| compound | space group | case | theory | remark | result |
|---|---|---|---|---|---|
| In0.5625Al0.1875Ga0.25As/InP on GaSb(110) | - | - | ML-HSE06+SOC | this method failed a lab check | hole barrier from the first layer into the second 0.29 eV |
| Ca₂Sc₂(B₂O₅)(BO₃)₂ | P1̄ | - | ML-r2SCAN | - | electronic permittivity 3.21 |
| amorphous Si61Al16Mo15Y8 oxide | - | - | ML-r2SCAN | a learned potential made the glass | static dielectric constant 5.95 |
| Li4Bi2O5 | Pnna | (100) surface, from the bulk band edges | ML-HSE06 | - | ionization energy 5.66 eV |
| Sb2Nd4O11 | C2/m | - | ML-r2SCAN | - | hole mass 4.4 m_e |
| Ca₄ScZn₅ | P4/mmm | - | ML-r2SCAN | - | estimated band gap 0.00 eV |
| Mg₃Zn₁₄Ga₂Co | I4̄2m | - | ML-r2SCAN | - | energy of formation -0.03 eV/atom |
| Ca₃Pd₂O₇ (010) surface | Pnna | - | ML-RPBE | - | adsorption energy of H by RPBE -1.86 eV |
| TaN-terminated ε-TaN-type TaN(0001)/Ca(111) interface | - | - | ML-r2SCAN+rVV10 | this method failed a lab check | work of separation 3.02 J/m² |
| Cs₂ZnSe₃ | Cc | - | ML-GW (G0W0@HSE06) | - | estimated band gap 3.50 eV |
| chalcopyrite-type ZnSnSb₂ | - | Sn self-interstitial, at the defect's most favorable μ limit | ML-r2SCAN+rVV10 with HSE06 band edges | further charges may be stable | formation energy with Fermi level in mid gap 2.46 eV |
| Sr₂Ca₃Pb₃ (0001) surface | P6₃/mcm | - | an ML model of the study of adsorption in HSE06+D4 (starting from r2SCAN's structures) | - | adsorption energy of HCOO by HSE06+D4 -3.38 eV |
| ZrNb2N | P4/nmm | (001) surface | an ML model of the study of adsorption in HSE06 (starting from r2SCAN's structures) | - | adsorption energy of H by HSE06 0.22 eV |
| LaRu₂Si₂ (101) surface | I4/mmm | - | ML-r2SCAN | - | work function 4.45 eV |
| LiNbO₃(112̄0)/Pt(001) interface | - | - | ML-r2SCAN+rVV10 with HSE06 band edges | - | electron barrier 1.50 eV |
| Pr₂TlNi₂₁B₁₄Ru₇ | P3m1 | - | ML-r2SCAN | - | energy of formation -0.31 eV/atom |